Values estimated by a neural network for real and hypothetical materials:

[ML-r2SCAN+rVV10] 1L ZrSe3/NbC(100): unrelaxed work of adhesion = 1.17 J/m^2